Output of a DFT surrogate for possibly hypothetical materials (not simulated directly).

ML-r2SCAN gives TiH2 on AlGaAs2(110) an interface energy per unit area of 1.07 J m⁻².
ML-r2SCAN gives a ZrIr2/GaN(0001) Schottky contact an interface energy per unit area of 1.16 J m⁻².
ML-r2SCAN gives a Ni3Si/ZnO(0001) Schottky contact an interface energy per unit area of 1.55 J m⁻².
ML-r2SCAN gives Co on diamond(001) an interface energy per unit area of 4.39 J m⁻².
ML-r2SCAN gives a Rh3Se8/ZnTe(110) Schottky contact an interface energy per unit area of 0.65 J m⁻².
ML-r2SCAN gives an YNi/4H-SiC(0001) Schottky contact an interface energy per unit area of 1.06 J m⁻².
ML-r2SCAN gives a VSb2/Ge(111) Schottky contact an interface energy per unit area of 0.77 J m⁻².
ML-r2SCAN predicts that a WRh3/AlGaN2(10-10) Schottky contact has an interface energy per unit area of 2.26 J m⁻².